Throughout this document, values are a machine-learned model's estimates of what the named functional would produce, not calculations or measurements. Some random noise has been added.

We consider a Li interstitial defect neighboring Al on the Si site in zinc-blende Si0.5Ge0.5 (modeled as an ordered alloy), for which the ML-predicted HSE06 pair binding energy (neutral pair from neutral constituents, positive = bound) is 1.5 eV.
Checked the ML-predicted HSE06 incremental interstitial binding energy for interstitial hafnium bound to a vacancy decorated with four B on adjacent substitutional sites in diamond-cubic Ge (Fd-3m) (remark: all defects neutral) and got about 5.3 eV.
At the ML-predicted HSE06 level, the interstitial detachment energy (cost of moving the added interstitial far from the cluster, all species neutral) for a vacancy decorated with four Se on adjacent substitutional sites in diamond cubic Si (Fd-3m) after capturing aluminum at an interstitial site is 0.7 eV.
Note on niobium on the silicon site neighboring the silicon vacancy in zinc-blende Si0.5Ge0.5 (#216, ordered alloy structure): pairing energy for neutral pair from neutral constituents (energy released on pairing) with ML-predicted HSE06 is 2.6 eV.
The ML-predicted HSE06 functional places the binding energy (positive if they attract) (between neutral defects) for an As_Ge-Ta_Ge pair in zinc-blende SiGe (an ordered alloy) at 0.4 eV.
In the ML-predicted HSE06 description of Bi on Si's site next to Sb on Si's site in zinc-blende SiGe (F-43m, an ordered alloy), the binding energy for neutral defects (positive if bound) is 0.06 eV.
For a Ba_Ge-C_i pair in zinc-blende SiGe (ordered mixed crystal), ML-predicted HSE06 gives the pairing energy for neutral defects (positive means attraction) as 1.8 eV.
